These calculated values have been blurred a little, so none is exact

* CdTe (No. 216), tantalum hopping between interstitial positions, zinc-blende, doubly positive, unpaired electrons: 3: approximate r2SCAN (remark: The search reached its limit of time before it had tried every likely hop, so a lower path is likelier than usual; If the spin changes on the way, to 1 unpaired electrons, the barrier in r2SCAN could be as low as 0.87 eV) three-dimensional migration energy 1.41 eV
* Al5Y3O12 (No. 230), titanium hopping between interstitial positions, garnet, doubly positive, unpaired electrons: 2: approximate r2SCAN three-dimensional migration energy 0.79 eV
* SnO (No. 129), aluminum hopping between interstitial positions, tetragonal, singly positive: approximate r2SCAN (remark: r2SCAN's barrier changed by +0.39 eV from the smaller supercell to the larger, so it may not be converged in the cell's size) barrier to migration along the (0 0 1) plane 2.03 eV
* HfO2 (No. 14), nitrogen hopping between interstitial positions, monoclinic, triply negative: approximate HSE06 (remark: The r2SCAN search in 96 sites also met a path whose top is at only about 1.3 eV) barrier to migration along the (1 0 0) plane 2.86 eV
* AlLaO3 (No. 167), tungsten hopping between interstitial positions, rhombohedral, doubly positive, unpaired electrons: 2: approximate r2SCAN (remark: If the spin changes on the way, to 0 unpaired electrons, the barrier in r2SCAN could be as low as 1.05 eV, or lower if opposite spins part; If the spin changes on the way, to 0 unpaired electrons, the barrier in HSE06 could be as low as 1.02 eV, or lower if opposite spins part) migration barrier along [1 2 -1] 1.24 eV
* GeO2 (No. 136), potassium hopping between interstitial positions, rutile, singly positive: approximate HSE06 migration barrier along [0 0 1] 0.1 eV
* SiC (No. 216), titanium hopping between interstitial positions, 3C, net charge +4: approximate r2SCAN three-dimensional migration energy 3.23 eV
* BN (F-43m), Cr migration by the interstitial mechanism, zinc-blende, charge +2, unpaired electrons: 2: approximate r2SCAN three-dimensional migration energy 3.04 eV
* MoS2 (P63/mmc), Zr migration by the interstitial mechanism, bulk 2H, charge 0: approximate HSE06 (remark: In r2SCAN a form with the displaced host atom further from the guest, or the host further rearranged, lies up to 0.3 eV below the lowest compact form) barrier to migration along the (0 0 1) plane 1.22 eV
* BAs (F-43m), Be migration by the interstitial mechanism, zinc-blende, charge +2: approximate r2SCAN three-dimensional migration energy 1.63 eV
* TiO2 (No. 136), antimony hopping between interstitial positions, rutile, net charge +5: approximate r2SCAN (remark: r2SCAN's barrier changed by -0.58 eV from the smaller supercell to the larger, so it may not be converged in the cell's size) barrier to migration along the (0 0 1) plane 1.38 eV
* Cu2O (No. 224), bromine hopping between interstitial positions, cuprite, singly positive: approximate r2SCAN (remark: The lowest form's or the saddle's largest moves, in the smaller cell and then in HSE06, add up to over 0.8 Å, so HSE06's value is less sure; At the lowest form the closed shell isn't the lowest electronic state; In r2SCAN, at the lowest form, the triplet lies only +0.01 eV from the closed shell before it relaxes, and no path was calculated in it) three-dimensional migration energy 0.35 eV